Task: estimate the ML model of the study of adsorption in HSE06+D4 (starting from r2SCAN's structures) result for the (001) surface of Ba₂ErMoO₆ (P2₁/c, no. 14).
Answer: E_ads of NH₃ (HSE06+D4) -1.01 eV

Q: What does ML-RPBE give for the (010) surface of ScNiO3 (Pnma)?
A: The E_ads(Cl) from RPBE is -0.31 eV.

Task: estimate the ML-RPBE result for the (111) surface of Mn2VSi (Fm-3m).
Answer: E_ads(H) from RPBE -0.72 eV

Task: estimate the ML-r2SCAN meta-GGA result for the (100) surface of MnMo₃Zn₈ (P4/mmm, no. 123).
Answer: E_ads(C) from r2SCAN 2.06 eV

Task: estimate the ML-RPBE result for the (100) surface of Ag₂AlGeInNb₂O₁₁ (P1̄, no. 2).
Answer: E_ads(H) from RPBE 0.17 eV

Q: What does ML-r2SCAN meta-GGA give for the (001) surface of OsSnSb (P4/nmm)?
A: The E_ads(O) from r2SCAN is 0.91 eV.

Q: What does an ML model of the study of adsorption in HSE06 (starting from r2SCAN's structures) give for the (113) surface of ZrPd9Bi2 (P4/mmm)?
A: The hydrogen adsorption energy calculated with the HSE06 hybrid functional is -0.68 eV.

Q: What does an ML model of the study of adsorption in HSE06+D4 (starting from r2SCAN's structures) give for the (011̄8) surface of Al₈IrRh₇ (R3m, no. 160)?
A: The E_ads of OH (HSE06+D4) is -0.90 eV.

Q: What does ML-RPBE give for the (001) surface of CO₅Si₄ (C2/m, no. 12)?
A: The E_ads(H) from RPBE is -0.35 eV.

Q: What does ML-RPBE give for the (100) surface of CdNi₂S₄Sn (I4̄, no. 82)?
A: The E_ads(C) from RPBE is 3.56 eV.

Q: What does an ML model of the study of adsorption in HSE06 (starting from r2SCAN's structures) give for the (001) surface of As₁₄Ca₁₇Ge₇Sb₄Y₂ (P1, no. 1)?
A: The hydrogen adsorption energy calculated with the HSE06 hybrid functional is 0.02 eV.

Q: What does an ML model of the study of adsorption in HSE06 (starting from r2SCAN's structures) give for the (110) surface of Y9AlZn24Pd2 (F-43m)?
A: The hydrogen adsorption energy calculated with the HSE06 hybrid functional is -0.91 eV.

Task: estimate the ML-RPBE result for the (100) surface of Sb₃Sc₄Se (Cmmm, no. 65).
Answer: E_ads(N) from RPBE 0.47 eV

Q: What does ML-RPBE give for the (110) surface of Cr2TaAl (Fm-3m)?
A: The E_ads(H) from RPBE is -0.81 eV.

Q: What does ML-RPBE give for the (110) surface of Al₂GeP₄Zn (I4̄2m, no. 121)?
A: The adsorption energy of CO calculated with the RPBE functional is -0.43 eV.

Q: What does ML-RPBE give for the (001) surface of MgSi₂Th (C2/c, no. 15)?
A: The adsorption energy of OH calculated with the RPBE functional is -1.26 eV.

Q: What does an ML model of the study of adsorption in HSE06+D4 (starting from r2SCAN's structures) give for the (100) surface of C₄MnSc₃ (Immm, no. 71)?
A: The E_ads of CO (HSE06+D4) is -2.38 eV.

Q: What does ML-RPBE give for the (112̄0) surface of Nb₆P₄Pd₁₀Pt₃Ru₃ (R3̄m, no. 166)?
A: The E_ads(N) from RPBE is -0.81 eV.

Task: estimate the ML-RPBE result for the (010) surface of Ir₂O₆Si (Cmmm, no. 65).
Answer: E_ads(O) from RPBE 3.08 eV

Task: estimate the ML-RPBE result for the (113) surface of Co₅CuGa₄ (P4/mmm, no. 123).
Answer: E_ads(N) from RPBE -0.41 eV

Task: estimate the ML-RPBE result for the (120) surface of Al₆As₈MgSi (Pmn2₁, no. 31).
Answer: E_ads(H) from RPBE 0.26 eV

Q: What does ML-BEEF-vdW, on RPBE's structures give for the (100) surface of Nb₂O₆Ta (P4̄2₁m, no. 113)?
A: The ΔE_OH* (BEEF-vdW) is -1.77 eV.

Q: What does ML-RPBE give for the (0001) surface of DyIn₄Sn₄ (P6₃/mmc, no. 194)?
A: The E_ads(C) from RPBE is 4.06 eV.

Q: What does ML-RPBE give for the (112̄0) surface of As₇In₇Ni₆ (R3m, no. 160)?
A: The E_ads(H) from RPBE is -0.11 eV.